Crystal & Method & Remark & Predicted Tauc bandgap E_g [eV] \\
\hline
amorphous (SnO2)0.718(Al2O3)0.224(In2O3)0.058 & ML-r2SCAN with HSE06's shift & a learned potential made the glass; this method failed a lab check & 2.8 \\